Estimates, from a fitted model

# ML-estimated Youngs modulus [GPa]; ML-estimated enthalpy of formation [eV per atom]; ML-estimated melting point [K]; ML-estimated Debye temperature [kelvins]; ML-estimated rigidity modulus [GPa]
HfAlSiO: 210 -1.62 1853 424 85
Al₃Co₀.₈Cu₁.₂: 190 -0.35 1231 501 76
MnH₂: 110 -0.12 1032 528 45.2
I4/mcm SiW₂Cl₅: 33 -0.95 746 175 13.1
RbEu(CoAs)₄: 80 -0.54 1354 236 32.9
SiBFe: 320 -0.30 1548 731 130
GdSbO4: 160 -2.66 2047 407 64
Ce1.98La0.02O3: 140 -3.77 2512 358 52
Gd₂Si₄Mo: 190 -0.69 1844 404 79
SiC₄O₄F₁₀: 15 -2.02 245 225 6.2
Mo4Au: 240 0.09 2042 328 88
Y₀.₀₆Zr₀.₉₄O₁.₉₇₁: 220 -3.80 2518 556 85
PC₂: 90 0.37 986 495 36.9
Gd₅Ni₇: 80 -0.38 1222 228 29.9
BClO: 20 -1.89 379 243 8.2
SmGa: 100 -0.70 1530 275 39.7
ZrMnNi₂Ge₃: 180 -0.53 1458 380 68
Nb₆.₄₉Fe₆.₅₁: 220 -0.09 1819 394 80
Hf₂AlN: 260 -1.16 2536 420 108
Ti₃AlBaO: 120 -1.19 1784 341 47.2
LaNi₄Pt: 180 -0.40 1776 331 65
Ta₀.₉Mn₂.₁: 250 -0.15 1865 372 107
P4₂/mnm Ni₂Zr₂.₂₇Sn₀.₇₃: 170 -0.61 1687 339 61
MgTiCu₂Sb₂: 110 -0.37 1206 298 44.5